Estimates for ideal, clean interfaces

According to ML-estimated r²SCAN+rVV10, Ni₃Si(111) [Pm3̄m]/AgLaOS(001) [P4/nmm] (remark: this method failed a lab check: work of separation) has a work of separation of 1.68 J m⁻².

According to ML-estimated r²SCAN+rVV10, Ta₄N₅(100) [I4/m]/KSmS₂(0001) [R3̄m] (remark: this method failed a lab check: work of separation) has a work of separation of 1.04 J m⁻².

At the ML-estimated r²SCAN+rVV10 level, I41/amd Sn(110) on F-43m AlAs(110) (remark: this method failed a lab check: work of separation) shows a work of separation of 0.81 J m⁻².

At the ML-estimated r²SCAN+rVV10 level, Ti₂O₃(011̄2) [R3̄c]/GaN(112̄0) [P6₃mc] (remark: this method failed a lab check: work of separation) shows a work of separation of 2.63 J m⁻².

At the ML-estimated r²SCAN+rVV10 level, BaMg₂As₂(0001) [P3̄m1]/LaCuO₂(112̄0) [R3̄m] shows a work of separation of 0.93 J m⁻².

According to ML-estimated r²SCAN+rVV10, FePt(001) [P4/mmm]/BiOBr(001) [P4/nmm] (remark: this method failed a lab check: work of separation) has a work of separation of 0.78 J m⁻².

At the ML-estimated r²SCAN+rVV10 level, Pt(001)/VN(110) (remark: this method has passed no lab check, and failed one on pairs that react) shows a work of separation of 3.53 J m⁻².

According to ML-estimated r²SCAN+rVV10, Co₂FeAl(111) [Fm3̄m]/HfO₂(110) [Fm3̄m] (remark: this method failed a lab check: work of separation) has a work of separation of 2.12 J m⁻².

At the ML-estimated r²SCAN+rVV10 level, IrO₂(110) [P4₂/mnm]/NiB(010) [Cmcm] shows a work of separation of 1.97 J m⁻².

At the ML-estimated r²SCAN+rVV10 level, Pnma Ni3B(001) on P4/nmm CaHBr(001) (remark: this method failed a lab check: work of separation) shows a work of separation of 0.41 J m⁻².

At the ML-estimated r²SCAN+rVV10 level, Ti₂AlC(0001) [P6₃/mmc]/GaN(110) [F4̄3m] (remark: this method failed a lab check: work of separation) shows a work of separation of 3.59 J m⁻².

At the ML-estimated r²SCAN+rVV10 level, P63/mmc Re(10-10) on P42/mnm MgSb2O6(100) (remark: this method failed a lab check: work of separation) shows a work of separation of 3.08 J m⁻².

At the ML-estimated r²SCAN+rVV10 level, ZrO₂(111) [Fm3̄m]/KCuO₂(110) [Cmcm] shows a work of separation of 0.33 J m⁻².

At the ML-estimated r²SCAN+rVV10 level, Pd₇Se₄(010) [P2₁2₁2]/Pd(100) [Fm3̄m] shows a work of separation of 2.6 J m⁻².

At the ML-estimated r²SCAN+rVV10 level, ScRh₃(111) [Pm3̄m]/YB₂(101̄1) [P6/mmm] shows a work of separation of 3.63 J m⁻².

At the ML-estimated r²SCAN+rVV10 level, ZrO₂(100) [P4₂/nmc]/Mg₂Si(110) [Fm3̄m] shows a work of separation of 1.6 J m⁻².

According to ML-estimated r²SCAN+rVV10, P-31m Ta2N(0001) on Fd-3m ZrW2(111) has a work of separation of 7.05 J m⁻².

At the ML-estimated r²SCAN+rVV10 level, Pm-3m HfIr3(111) on R32 Ni3S2(01-12) shows a work of separation of 3.37 J m⁻².

At the ML-estimated r²SCAN+rVV10 level, WB₂(0001) [P6₃/mmc]/YPt₃(111) [Pm3̄m] shows a work of separation of 5.15 J m⁻².

At the ML-estimated r²SCAN+rVV10 level, PtSi(101) [Pnma]/Hf₅Al₃N(0001) [P6₃/mcm] shows a work of separation of 3.61 J m⁻².

According to ML-estimated r²SCAN+rVV10, MoO₂(001) [P4₂/mnm]/BaMoO₄(001) [I4₁/a] (remark: this method failed a lab check: work of separation) has a work of separation of 1.05 J m⁻².

According to ML-estimated r²SCAN+rVV10, NbSi₂(101̄0) [P6₂22]/Pd₃Sn(100) [Pm3̄m] has a work of separation of 4.1 J m⁻².

At the ML-estimated r²SCAN+rVV10 level, Fe₃Al(110) [Fm3̄m]/NbIr(110) [P4/mmm] shows a work of separation of 4.78 J m⁻².

According to ML-estimated r²SCAN+rVV10, Ni(111) on CaMoO4(112) (scheelite structure) (remark: this method failed a lab check: a work of adhesion's change between two substrates) has a work of separation of 0.99 J m⁻².